| compound | space group | method | average electron effective mass [m0] |
|---|---|---|---|
| MgSbNbO₆ | #163 | ML-r²SCAN | 0.97 |